Learned estimates of DFT results for real and hypothetical materials:

amorphous hafnium phosphorus oxynitride (P/(Hf+P) = 0.5, N/(N+O) = 0.5) | ML-r²SCAN+rVV10 (remark: a learned potential made the glass) | density 6.4 g/cm³
amorphous hafnium-tantalum-boron (83 at.% Hf, 8 at.% Ta and 9 at.% B) | ML-r²SCAN (remark: a learned potential made the glass) | density 13.5 g/cm³